Machine-learning estimates, not calculations

At the surrogate r2SCAN+rVV10 level, Fe (110) (Im3̄m) on a Cr₂AlC (101̄0) (P6₃/mmc) substrate shows an ideal work of separation (W_sep) of 3.09 J m-2.
At the surrogate r2SCAN+rVV10 level, Ru (0001) (P6₃/mmc) on a RuO₂ (110) (P4₂/mnm) substrate shows an ideal work of separation (W_sep) of 2.6 J m-2.